NiSb$_2$ on InP (001) by ML-r2SCAN with HSE06 band edges (remark: this method failed a lab check) → electron barrier 0.50 eV
Ag3In on CdTe(001) by ML-r2SCAN with HSE06 band edges (remark: this method failed a lab check) → electron barrier 0.33 eV